# ML estimates for materials that may not exist (not first-principles results)

| compound | space group | case | method | remark | result |
|---|---|---|---|---|---|
| GaAs1−xSbx (x = 0.375)–Hg0.125Zn0.375Cd0.5Te heterointerface, pseudomorphic on GaSb(001) | - | - | ML-HSE06 + SOC | this method failed a lab check | band offset VBM(GaAs0.625Sb0.375) − VBM(Hg0.125Zn0.375Cd0.5Te) 0.34 eV |
| Mo2P12Pd9Se6S6 | P21/c, monoclinic | (021) surface plane | ML-r2SCAN+rVV10 | - | surface energy per unit area 0.73 J m-2 |
| InAs–Al0.8125Ga0.1875As0.375Sb0.625 heterointerface, pseudomorphic on InAs(110) | - | - | ML-HSE06 + SOC | this method failed a lab check | band offset CBM(Al0.8125Ga0.1875As0.375Sb0.625) − CBM(InAs) 1.26 eV |
| scandium vanadium molybdenum oxide Sc7V8MoO32 | C2, monoclinic | Mo–Sc antisite pair, charge: 0 | ML-r²SCAN | - | site-exchange energy for two neighboring atoms 1.22 eV |